Surrogate-model predictions

compound	space group	system	functional	remark	result
polar orthorhombic HfO2	-	Al on the Hf site next to a Be_i interstitial	surrogate HSE06	shallow levels aren't counted	transition level above valence band (-1/-3) 5.74 eV
4H-SiC	P63mc	single Be atom replacing Si with Br on the C sublattice as its nearest neighbour	ML-estimated HSE06	shallow levels aren't counted	thermodynamic charge transition level (+1/0) from the valence band 2.6 eV